Values estimated by a neural network for materials that may not exist (not calculations).

Ca3Fe3(PO4)4 [P21/c]; ML-r²SCAN+U; saturation magnetization: 0.004 T
ZnMnAl4Se8 [P-4]; ML-r²SCAN+rVV10 and r²SCAN; maximum energy harvesting figure of merit: 0.27 GPa
CuAg2P3Rh6Au6 [I-42m]; ML-r²SCAN; g(E_F): 0.401 per eV per atom
La3PtIn3 [C2/m]; ML-r²SCAN; N(E_F) with SOC: 0.71 per eV per atom
BaAl2C4N8 [R-3c]; ML-r²SCAN; bulk/shear modulus ratio: 2.68
ordered Cd0.5Zn0.5S [Cm]; ML-r²SCAN; volumetric mass density: 4.50 g cm⁻³
SiAsTe3 [P-31m]; ML-r²SCAN+rVV10; transverse sound velocity: 1.70 km/s
Mg3Ag5 [Cmmm]; ML-r²SCAN; reflectance at a wavelength of 650 nm: 80.8 %